Formula & Space group & System & Functional & Formation energy [eV] \\
\hline
monoclinic Ca2RuS4 & No. 14 & neutral V(Ru) center, Ru-rich & ML-r2SCAN meta-GGA & 1.60 \\